Predictions of a model fitted to DFT for known or invented materials.

Crystal, Symmetry, Method, Vibrational free energy F_vib at T = 298 K [meV per atom]
cubic Ag3KSe2, "P213, no. 198", ML-r²SCAN+rVV10, -72
monoclinic Ag15Ir15Pd2S32, "Pm, no. 6", ML-r²SCAN+rVV10, -11
tetragonal Ag2AlBS4, "I-4, no. 82", ML-r2SCAN meta-GGA, 4
MnSn2O6, P42/mnm, ML-r²SCAN+U, 54
monoclinic NaInCr2O8·2H2O, "C2/m, no. 12", ML-r2SCAN meta-GGA, 100
orthorhombic Ag2GeTe3, "Imm2, no. 44", ML-r²SCAN+rVV10, -67
cubic As2Se6Zn3, "I-43m, no. 217", ML-r2SCAN meta-GGA, -37
monoclinic As14Ba9Hg6Si2, "P21, no. 4", ML-r²SCAN+rVV10, -56
monoclinic O10PdRb8Te2, "C2/m, no. 12", ML-r2SCAN meta-GGA, -11
orthorhombic Bi2La2O12SeTe, "Ccce, no. 68", ML-r2SCAN meta-GGA, 25
CaSiP2, P-1, ML-r2SCAN meta-GGA, 13
monoclinic CoS4Zr2, "Cm, no. 8", ML-r2SCAN meta-GGA, 2
hexagonal Cs2Se2, "P-62m, no. 189", ML-r²SCAN+rVV10, -88
trigonal Bi2CoO6, "P-31m, no. 162", ML-r²SCAN+U, 28
triclinic Al2K2O9P2, "P1, no. 1", ML-r2SCAN meta-GGA, 59
monoclinic Ga2MgP4Sr2, "C2/m, no. 12", ML-r2SCAN meta-GGA, -15
monoclinic Nb2SiTe4, "P2/m, no. 10", ML-r²SCAN+rVV10, -25
trigonal BBrMg2Se3, "P321, no. 150", ML-r2SCAN meta-GGA, -11
monoclinic CoLi2S4Sb, "Pc, no. 7", ML-r2SCAN meta-GGA, 0
monoclinic ordered BeTe0.6S0.4, "Cm, no. 8", ML-r2SCAN meta-GGA, 28
monoclinic Ga2Ge3O8, "C2/m, no. 12", ML-r²SCAN+U, 52
Se(PS4)F, Pnma, ML-r2SCAN meta-GGA, 4
Li3NbSe4, P-43m, ML-r²SCAN+rVV10, -22
cubic HfLa2Sn, "Fm-3m, no. 225", ML-r2SCAN meta-GGA, -73
tetragonal BF3, "I41/amd, no. 141", ML-r2SCAN meta-GGA, 57
monoclinic AsBaO4Tl, "P21/m, no. 11", ML-r²SCAN+rVV10, 2
monoclinic As3SnSr3, "P21/c, no. 14", ML-r²SCAN+rVV10, -49
LaMgTi3NO7, Pnma, ML-r2SCAN meta-GGA, 46
C4H2N4S4, C2/c, ML-r2SCAN meta-GGA, 111
monoclinic Mn4N3S24Tb8, "C2/m, no. 12", ML-r2SCAN meta-GGA, 0
KV3O7, Pmn21, ML-r²SCAN+U, 41
monoclinic InLiOTe, "Cc, no. 9", ML-r²SCAN+rVV10, -5